Estimated by a model fitted to DFT

Q: What does surrogate r2SCAN+rVV10 give for orthorhombic Co2Si(001)/tetragonal Hf3Si2(110)?
A: The work of separation W_sep is 5.06 J/m².

Task: estimate the surrogate r2SCAN+rVV10 result for orthorhombic TiSi(210)/tetragonal Zr9S2(001).
Answer: work of separation W_sep 3.16 J/m²

Task: estimate the surrogate r2SCAN+rVV10 result for orthorhombic LaYO3(110)/hexagonal K3P(10-10).
Answer: work of separation W_sep 0.77 J/m²

Q: What does surrogate r2SCAN+rVV10 give for orthorhombic Ni2Ge(100)/cubic K3OI(100) (remark: this method failed a lab check: work of separation)?
A: The work of separation W_sep is 1.58 J/m².

Q: What does surrogate r2SCAN+rVV10 give for R-3m B(01-12) on P-421m AgYTe2(001)?
A: The work of separation W_sep is 1.7 J/m².

Q: What does surrogate r2SCAN+rVV10 give for rhombohedral Y2C(10-14)/tetragonal HfO2(100) (remark: this method failed a lab check: work of separation)?
A: The work of separation W_sep is 2.51 J/m².

Q: What does surrogate r2SCAN+rVV10 give for cubic Rh(111)/orthorhombic Cu2GeTe3(101)?
A: The work of separation W_sep is 2.46 J/m².

Task: estimate the surrogate r2SCAN+rVV10 result for hexagonal HfB2(11-20)/cubic Ca(100).
Answer: work of separation W_sep 2.35 J/m²

Task: estimate the surrogate r2SCAN+rVV10 result for P-3m1 Ag2BaS2(10-11) on R3m KBrO3(11-20).
Answer: work of separation W_sep 0.45 J/m²

Task: estimate the surrogate r2SCAN+rVV10 result for hexagonal CuS(0001)/rhombohedral RbLaO2(0001) (remark: this method failed a lab check: work of separation).
Answer: work of separation W_sep 0.58 J/m²

Q: What does surrogate r2SCAN+rVV10 give for orthorhombic Ir3Si4(100)/orthorhombic NiGe(101)?
A: The work of separation W_sep is 3.02 J/m².

Q: What does surrogate r2SCAN+rVV10 give for the Co(0001)/ReO3(110) interface (remark: this method has passed no lab check, and failed one on pairs that react)?
A: The work of separation W_sep is 1.49 J/m².